Surrogate-model predictions

crystal	functional	remark	work of separation [J/m^2]
P21/c HfO2(111) on P21/c TaON(111)	surrogate r2SCAN+rVV10	-	2.81
RuAl(110) on MgCO3(10−14) (calcite structure)	surrogate r2SCAN+rVV10	this method failed a lab check: a work of adhesion's change between two substrates	0.56
Be(0001) coating on K2NiF4-structured Sr2TiO4(001)	surrogate r2SCAN+rVV10	this method failed a lab check: a work of adhesion's change between two substrates	1.12
YGa2(0001) [P6/mmm] grown on Al(110) [Fm-3m]	surrogate r2SCAN+rVV10	-	2.21
DyH2(111) [Fm-3m] grown on NbRh3(110) [Pm-3m]	surrogate r2SCAN+rVV10	-	3.06
V(110) on Li2SiO3(100) (lithium metasilicate structure)	surrogate r2SCAN+rVV10	this method failed a lab check: a work of adhesion's change between two substrates	0.89
Co2Al9(011) [P2_1/c] grown on Al(100) [Fm-3m]	surrogate r2SCAN+rVV10	-	2.29
La2O2Te(101) [I4/mmm] grown on Ge(111) [Fd-3m]	surrogate r2SCAN+rVV10	-	0.68
NbGa3(001) [I4/mmm] grown on BaHI(001) [P4/nmm]	surrogate r2SCAN+rVV10	this method failed a lab check: work of separation	0.29
HfB12(111) [Fm-3m] grown on BaAgP(0001) [P6_3/mmc]	surrogate r2SCAN+rVV10	this method failed a lab check: work of separation	1.32
Fe2B(101) [I4/mcm] grown on ScAlCO(01-12) [R-3m]	surrogate r2SCAN+rVV10	this method failed a lab check: work of separation	1.65
LaRh2(110) [Fd-3m] grown on Ba2TiO4(10-1) [P2_1/c]	surrogate r2SCAN+rVV10	this method failed a lab check: work of separation	1.37
Li(110) [Im-3m] grown on Sn(110) [I4_1/amd]	surrogate r2SCAN+rVV10	-	1.63
NbP(101) [I4_1md] grown on Pt2Ge3(100) [Pnma]	surrogate r2SCAN+rVV10	-	3.34
YZn(100) [Pm-3m] grown on W2B(001) [I4/mcm]	surrogate r2SCAN+rVV10	-	3.86
IrO2(110) [P4_2/mnm] grown on CoGa3(001) [P4_2/mnm]	surrogate r2SCAN+rVV10	-	2.91
La2GeI2(0001) [R-3m] grown on BaO(100) [Fm-3m]	surrogate r2SCAN+rVV10	-	0.31
NiSi(001) [Pnma] grown on TaN(100) [Fm-3m]	surrogate r2SCAN+rVV10	-	2.31
Ti(0001) on MgB2(10−11) (aluminium diboride structure)	surrogate r2SCAN+rVV10	this method has passed no lab check, and failed one on pairs that react	3.98
Ni3Sn4(001) [C2/m] grown on Ca3GeO(121) [Imma]	surrogate r2SCAN+rVV10	this method failed a lab check: work of separation	1.32
Zr(10-10) [P6_3/mmc] grown on CaZn2As2(0001) [P-3m1]	surrogate r2SCAN+rVV10	this method failed a lab check: work of separation	2.45
I41/amd Sn(110) on Pnnm RuSb2(110)	surrogate r2SCAN+rVV10	this method failed a lab check: work of separation	1.33
Pm-3m LaPb3(110) on Im-3m W(100)	surrogate r2SCAN+rVV10	-	2.81
YPtSb(110) [F-43m] grown on BAsO4(100) [I-4]	surrogate r2SCAN+rVV10	-	1.92
I41/amd Sn(101) on Fm-3m Rb2Te(111)	surrogate r2SCAN+rVV10	this method failed a lab check: work of separation	0.33
ZrW2(110) [Fd-3m] grown on Tb(0001) [P6_3/mmc]	surrogate r2SCAN+rVV10	-	3.79
Cu3Au(110) [Pm-3m] grown on YPt2(110) [Fd-3m]	surrogate r2SCAN+rVV10	-	3.62
AlF3(10-14) [R-3c] grown on Ag2SeO4(011) [Fddd]	surrogate r2SCAN+rVV10	-	0.76
Cmcm La3TaO7(110) on Pmn21 Ag3AsS4(010)	surrogate r2SCAN+rVV10	-	0.76
Ag3Sn(100) [Pmmn] grown on B6As(0001) [R-3m]	surrogate r2SCAN+rVV10	this method failed a lab check: work of separation	2.48
Ni3Ge(110) [Pm-3m] grown on YGa2(10-11) [P6/mmm]	surrogate r2SCAN+rVV10	-	3.39
CuAu3(100) [Pm-3m] grown on W(100) [Pm-3n]	surrogate r2SCAN+rVV10	-	4.18